Rough figures, taken from calculations and perturbed at random.

Result for Al on Si's site next to Ga on Si's site in α-quartz SiO2 (P3221) (remark: the host may rearrange around Al_Si–Ga_Si(+1)), approximate PBE0 level, transition level above valence band (+1/0): about 0.97 eV.
With exchange and correlation described by approximate r²SCAN, the transition level above valence band (+3/+2) for the indium–carbon complex (In_Hf–C_O) in baddeleyite-type hafnium oxide (remark: the host may rearrange around C_O–In_Hf(+2)) is about 1.99 eV.
Here the transition level above valence band (+1/0) for the zinc–yttrium complex (Zn_Al–Y_Al) in wurtzite aluminum nitride is given by approximate r²SCAN as -0.40 eV.
The entry for a vacancy of Mo next to interstitial H in 2H-MoS2 (P63/mmc) records the approximate r²SCAN transition level above valence band (-1/-2) as about 0.91 eV.
The value we adopt for the approximate r²SCAN transition level above valence band (-3/-5) of the oxygen–carbon complex (O_i–C_Al) in alpha-alumina (R-3c) (remark: some electrons of C_Al–O_i(-5) may be the host's own; C_Al–O_i(-5) may not be converged) is 6.63 eV.
Within the approximate HSE06 approximation, the transition level above valence band (+1/0) for the phosphorus–chlorine complex (P_C–Cl_C) in 4H-silicon carbide takes the value about 2.85 eV.
When the zinc–carbon complex (Zn_Al–C_O) in α-alumina (R-3c) is treated with approximate r²SCAN, the transition level above valence band (+2/+1) is about 2.61 eV.
Note that the approximate r²SCAN transition level above valence band (+5/+3) for the nitrogen–carbon complex (N_O–C_O) in monoclinic hafnium oxide (P21/c) (remark: the host may rearrange around C_O–N_O(+5); a level of C_O–N_O may be missing) is 1.30 eV.
